Estimates, from a fitted model

# ML-estimated band gap [eV]; ML-estimated thermal conductivity [W/(m K)]; ML-estimated formation enthalpy [eV/atom]; ML-estimated Debye temperature Θ_D [K]; ML-estimated highest optical phonon frequency [meV]
Sn0.08Te0.1Pb0.92Se0.9 | 0.15, 1.00, -0.47, 180, 7.41
Ni0.4Mg0.6O | 3.9, 13.8, -2.36, 740, 67.8
Ca0.4Ba0.6F2 (Fm-3m, no. 225) | 10.6, 3.12, -4.22, 340, 44.9
Nd1.92Ce0.08Fe2O3Se2 | 1.6, 2.40, -2.26, 290, 62.5
La2.8Nd0.2CuSiSe7 | 2.1, 0.75, -1.65, 240, 50.4
KCo2S3 | 0.72, 3.64, -0.76, 240, 50.1
H2O15P4Zr2 | 6.1, 3.77, -2.71, 460, 250
K2Hg3Se4 | 1.9, 0.427, -0.67, 140, 27.2
Rb2CdSiSe4 | 2.7, 0.64, -1.06, 160, 54.3
Cd4GeS5.85Se0.15Co0.005 | 2.5, 1.63, -0.68, 230, 46.9
MnO1.4Br0.6 (P42/mnm, no. 136) | 2.0, 2.90, -1.66, 280, 99.2
GeTe1.9Se0.1 (P-3m1) | 0.39, 1.11, -0.12, 170, 29.9
Ga1.95Cu0.1S2.9 | 2.7, 2.76, -0.98, 310, 50.9
SrAg2SnS4 | 1.6, 0.63, -0.86, 200, 43.6
Sr3Ge(BiSe4)2 | 0.9, 0.437, -1.13, 200, 30.6
LiMo2PO9 (Pmmn, no. 59) | 3.1, 2.61, -2.18, 380, 146
AgMg2AlTe4 (I-42m, no. 121) | 2.4, 1.25, -0.73, 190, 39.1
Ag2H8C5N3.96Br0.04O4 | 3.8, 1.10, -0.31, 240, 387
HgH4Br3N | 3.1, 0.66, -0.51, 140, 268
LaBr0.18Cl2.82 | 6.6, 1.10, -2.76, 230, 29.6
Sm1.9Gd0.1MnNiO6 | 1.6, 2.49, -2.83, 430, 80.0
Eu0.25Ba0.75ZrS3 | 1.3, 0.92, -2.12, 290, 48.2
Cs1.5K0.5Mo2Se2O11 | 3.3, 1.18, -1.70, 250, 123
CsMn4In5O12 | 2.4, 4.42, -1.95, 380, 75.7
In0.32Ga0.68As0.2P0.8 | 2.0, 8.2, -0.46, 360, 45.7
Ag4TiSe4 (F-43c, no. 219) | 1.2, 0.372, -0.47, 160, 37.0
Ba3As2(SeO4)4 | 4.6, 1.52, -1.83, 280, 112
Sb0.9La0.1OI | 2.2, 1.10, -1.14, 160, 69.9
Gd3GaS6 | 2.8, 1.40, -1.99, 280, 45.5
K3BiS4 (P2/c, no. 13) | 1.9, 0.93, -0.97, 180, 43.2
ferric sulfide | 0.8, 5.1, -0.54, 380, 50.7
Cs2SnBr1.6Cl4.4 | 3.9, 0.64, -1.71, 130, 37.0